Surrogate-model predictions for known or invented materials

[ML-DFT-r2SCAN] Sn4CuGa5 (space group P4/m): plasma energy = 7.53 eV
[ML-DFT-r2SCAN] V4GaSiO2 (space group P-6m2, No. 187): plasma energy = 2.40 eV
[ML-DFT-r2SCAN] MgRhSn2 (space group P2_1/c, No. 14): plasma energy = 2.93 eV
[ML-r2SCAN+rVV10] Ca2AgBi8Pd3Rh5 (space group P-4m2, No. 115): plasma energy = 3.62 eV